Estimates for ideal, clean interfaces

Q: What does ML-predicted r²SCAN+rVV10 give for a Co₂MnSi(111) [Fm-3m]/BaAu₂P₄(011) [Fddd] junction (remark: this method failed a lab check: work of separation)?
A: The ideal work of separation is 2.61 J m-2.

Task: estimate the ML-predicted r²SCAN+rVV10 result for a Pd₄S(110) [P-42₁c]/FeNi(101) [P4/mmm] junction.
Answer: ideal work of separation 3.51 J m-2

Task: estimate the ML-predicted r²SCAN+rVV10 result for a BaTiO₃(110) [P4mm]/PbTe(110) [Fm-3m] junction.
Answer: ideal work of separation 0.51 J m-2

Q: What does ML-predicted r²SCAN+rVV10 give for a Ga₂AsP(112) [P-4m2] [zincblende (110)]/GdScO₃(100) [Pnma] junction?
A: The ideal work of separation is 1.46 J m-2.

Task: estimate the ML-predicted r²SCAN+rVV10 result for a LaGaO₃(100) [Pnma]/Na₂O(110) [Fm-3m] junction.
Answer: ideal work of separation 1.66 J m-2

Q: What does ML-predicted r²SCAN+rVV10 give for Ce(111)/Sr-ended SrMoO₃(001) (cubic perovskite type) (remark: this method has passed no lab check, and failed one on pairs that react)?
A: The ideal work of separation is 1.78 J m-2.

Task: estimate the ML-predicted r²SCAN+rVV10 result for a NiGe(001) [Pnma]/Al₂O₃(01-12) [R-3c] junction (remark: this method failed a lab check: work of separation).
Answer: ideal work of separation 0.83 J m-2

Q: What does ML-predicted r²SCAN+rVV10 give for a W₂C(101) [Pbcn]/Zr₃AlN(001) [Cmcm] junction?
A: The ideal work of separation is 4.53 J m-2.

Q: What does ML-predicted r²SCAN+rVV10 give for Zn(0001)/LiF(001) (rock salt type) (remark: this method failed a lab check: a work of adhesion's change between two substrates)?
A: The ideal work of separation is 0.25 J m-2.

Task: estimate the ML-predicted r²SCAN+rVV10 result for a VRh₃(111) [Pm-3m]/MoO₃(100) [Pnma] junction (remark: this method failed a lab check: work of separation).
Answer: ideal work of separation 1.41 J m-2

Task: estimate the ML-predicted r²SCAN+rVV10 result for an AcH₂(111) [Fm-3m]/Sr₄As₂O(101) [I4/mmm] junction (remark: this method failed a lab check: work of separation).
Answer: ideal work of separation 0.76 J m-2

Task: estimate the ML-predicted r²SCAN+rVV10 result for a Tl(0001) [P6₃/mmc]/Au(111) [Fm-3m] junction.
Answer: ideal work of separation 1.56 J m-2

Task: estimate the ML-predicted r²SCAN+rVV10 result for a Ta₂Se(001) [P4/nmm]/HfSe₂(0001) [P-3m1] junction (remark: this method failed a lab check: work of separation).
Answer: ideal work of separation 0.41 J m-2

Task: estimate the ML-predicted r²SCAN+rVV10 result for an AlGaAs₂(100) [P-4m2] [zincblende (110)]/YScO₃(100) [Pnma] junction.
Answer: ideal work of separation 1.91 J m-2

Q: What does ML-predicted r²SCAN+rVV10 give for a TlBr(110) [Pm-3m]/ZnGeP₂(101) [I-42d] junction?
A: The ideal work of separation is 0.6 J m-2.

Task: estimate the ML-predicted r²SCAN+rVV10 result for a Gd₂BiO₂(001) [I4/mmm]/Ba₂PdF₆(100) [Cmce] junction (remark: this method failed a lab check: work of separation).
Answer: ideal work of separation 3.78 J m-2